Surrogate-model predictions

[surrogate r²SCAN+rVV10] Be(0001)/4H SiC(0001)A interface (remark: this method failed a lab check: work of separation): ideal work of separation = 3.9 J/m²
[surrogate r²SCAN+rVV10] SrTe(100)/SrSi6N8(100) interface: ideal work of separation = 1.3 J/m²
[surrogate r²SCAN+rVV10] NbSe2(0001)/CuAlS2(101) interface (remark: this method failed a lab check: work of separation): ideal work of separation = 0.3 J/m²
[surrogate r²SCAN+rVV10] IrO2(101)/cubic TaN(100) interface: ideal work of separation = 4.3 J/m²
[surrogate r²SCAN+rVV10] ZrIr3(100)/ScB2(11-20) interface: ideal work of separation = 5.4 J/m²
[surrogate r²SCAN+rVV10] TaP(103)/ZnF2(100) interface (remark: this method failed a lab check: work of separation): ideal work of separation = 1 J/m²
[surrogate r²SCAN+rVV10] Nb2Se(100)/PdTe(10-10) interface: ideal work of separation = 1.2 J/m²
[surrogate r²SCAN+rVV10] Pbcn Mo2C(101) on Pnnm RuAs2(010) (remark: this method failed a lab check: work of separation): ideal work of separation = 2.7 J/m²
[surrogate r²SCAN+rVV10] Cr(100)/Ru(10-10) interface: ideal work of separation = 4.4 J/m²
[surrogate r²SCAN+rVV10] W(110)/rutile-type GeO2(100) interface (remark: this method failed a lab check: a work of adhesion's change between two substrates): ideal work of separation = 2.8 J/m²
[surrogate r²SCAN+rVV10] TiN(100)/BaS3(100) interface (remark: this method failed a lab check: work of separation): ideal work of separation = 0.6 J/m²
[surrogate r²SCAN+rVV10] cubic C(100)/Cs2HgO2(101) interface: ideal work of separation = 0.6 J/m²